Estimated by a model fitted to DFT

Compound & Method & Remark & Work of separation [J/m²] \\
\hline
Be(0001) on a TiSi-terminated Ti5Si3(0001) (Mn5Si3 structure) substrate & ML-estimated r2SCAN+rVV10 & this method has passed no lab check, and failed one on pairs that react & 3 \\
Ca(111) on a PdCoO2(01−12) (delafossite structure) substrate & ML-estimated r2SCAN+rVV10 & this method has passed no lab check, and failed one on pairs that react & 2.64 \\
Fm-3m CoSi2(111) on top of I4/mmm Mn2Au(001) & ML-estimated r2SCAN+rVV10 & - & 3.33 \\
Cmcm BaPd(010) on top of P21/c TaON(100) & ML-estimated r2SCAN+rVV10 & this method failed a lab check: work of separation & 1.26 \\
P63/mmc Lu(10-11) on top of F-43m YNiSb(100) & ML-estimated r2SCAN+rVV10 & this method failed a lab check: work of separation & 2.5 \\
Pm-3n Nb3Sn(111) on top of Fd-3m ScNi2(111) & ML-estimated r2SCAN+rVV10 & - & 3.68 \\
P63/mmc Ti3AlC2(0001) on top of Fm-3m MgS(100) & ML-estimated r2SCAN+rVV10 & this method failed a lab check: work of separation & 1.96 \\
C2/m Pt3Si(10-1) on top of P-4m2 InGaSb2(100) [zincblende (110)] & ML-estimated r2SCAN+rVV10 & this method failed a lab check: work of separation & 1.8 \\
Cmcm La3TaO7(110) on top of P-3m1 La2O3(0001) & ML-estimated r2SCAN+rVV10 & - & 1.04 \\
Pb(001) on a VC(001) (rock salt structure) substrate & ML-estimated r2SCAN+rVV10 & this method has passed no lab check, and failed one on pairs that react & 0.87 \\
P6/mmm NbAu2(10-11) on top of I4/mmm Bi2O2Te(112) & ML-estimated r2SCAN+rVV10 & this method failed a lab check: work of separation & 1.44 \\
P63/mmc LiNbO2(0001) on P63mc GaN(11-20) & ML-estimated r2SCAN+rVV10 & - & 1.36 \\
Sc(0001) on a PbO(001) (litharge structure) substrate & ML-estimated r2SCAN+rVV10 & this method failed a lab check: a work of adhesion's change between two substrates & 0.85 \\
Pm-3m CoGa(110) on I41/amd Sn(101) & ML-estimated r2SCAN+rVV10 & - & 1.96 \\
Li(110) on a WO3(001) (monoclinic tungsten trioxide structure) substrate & ML-estimated r2SCAN+rVV10 & this method failed a lab check: a work of adhesion's change between two substrates & 2.7 \\
I4/mmm Sr3Ti2O7(001) on top of Fm-3m BaF2(110) & ML-estimated r2SCAN+rVV10 & - & 0.52 \\
Pnma CoB(210) on top of Cmc21 Rb2S3(010) & ML-estimated r2SCAN+rVV10 & this method failed a lab check: work of separation & 1.29 \\
Pm-3m TmTl(111) on top of P4/mbm RbAlF4(100) & ML-estimated r2SCAN+rVV10 & this method failed a lab check: work of separation & 0.94 \\
Fm-3m ZrN(100) on top of Pm-3m CsAu(110) & ML-estimated r2SCAN+rVV10 & this method failed a lab check: work of separation & 0.8 \\
Pm-3m TlCl(110) on top of P-3m1 ZrSe2(0001) & ML-estimated r2SCAN+rVV10 & - & 0.3 \\
I4/mmm MoSi2(001) on top of P4132 Ta3Al2C(100) & ML-estimated r2SCAN+rVV10 & - & 4.14 \\
I4/m Zr5Te4(110) on top of Pm-3m CoGa(110) & ML-estimated r2SCAN+rVV10 & - & 1.46 \\
Bi(0001) on a TiAl-terminated Ti3AlN(111) (antiperovskite structure) substrate & ML-estimated r2SCAN+rVV10 & this method has passed no lab check, and failed one on pairs that react & 1.38 \\
R-3m HgIn(01-12) on top of P-6m2 GaSe(0001) & ML-estimated r2SCAN+rVV10 & this method failed a lab check: work of separation & 0.36 \\
P21/c HfO2(10-1) on top of I4/mcm CsN3(101) & ML-estimated r2SCAN+rVV10 & - & 0.88 \\
Im-3m Nb(110) on top of Pnma Ni2Ge(001) & ML-estimated r2SCAN+rVV10 & - & 4.3 \\
P63/mmc V2AlC(0001) on top of R-3 CaSnO3(0001) & ML-estimated r2SCAN+rVV10 & this method failed a lab check: work of separation & 0.59 \\
P63/mmc Ti(10-11) on top of Fm-3m Rh(100) & ML-estimated r2SCAN+rVV10 & - & 6.47 \\
P-3m1 Er2O2Se(0001) on top of P2/c ZnWO4(110) & ML-estimated r2SCAN+rVV10 & - & 1.46 \\
Fd-3m ScNi2(111) on top of I41md NbAs(103) & ML-estimated r2SCAN+rVV10 & - & 3.05 \\
Im-3m Mo(100) on top of Fd-3m LaMg2(111) & ML-estimated r2SCAN+rVV10 & - & 2.97 \\
Cmcm SnSe(111) on top of Fm-3m NaBr(100) & ML-estimated r2SCAN+rVV10 & - & 0.25 \\